compound; space group; system; method; E_form [eV]
MgGe3; P6_3/mmc; neutral Mg vacancy (VMg), under magnesium-rich conditions; ML-r²SCAN; 0.90